Estimates, from a fitted model

compound | ML-estimated modulus of rigidity [GPa]
In₇FeS₁₂ = 24.0
SrRuTeO6 = 39.5
GaBNb = 116
Ba₄TbB₃O₁₀ = 33.7
Cl4Cu3Fe6O14Os2 = 33.3
Ca0.98Er0.02In2 = 29.8
Cr₆Cd₃TeSe₁₄ = 25.9
Cd₂TiH₂O₅ = 33.9
Al₀.₈Co₆.₃₂Mo₀.₃₅₂W₀.₅₂₈ [Pm3̄m] = 94
Cr₀.₂Pt₀.₈Te₂ = 29.5
NdNi₄Sn = 46.0
Ni₄Sb₇.₄₇Sn₄.₅₃ = 41.1
Ti₃Si₀.₈Ge₀.₂C₂ = 139
ScBMo [Cmcm] = 109
MgLiF3 = 52
Sr₀.₇₅Y₀.₂₅B₆ [Pm3̄m] = 113
Zr₆AlPC₄ = 121
Mn₀.₉₅Fe₀.₀₅ = 75
Ba₀.₉₂Pd₄Sb₉.₀₉Sn₂.₉₁ = 32.3
Sn₂S₃Cu₉As₇ [P6̄] = 30.2
LuAl₈Co₄ [I4/mmm] = 89
Ba₂TmCd₄ = 16.2
Zn₂Si = 51
Tb₀.₉₈Er₀.₀₂O₀.₉₆ = 82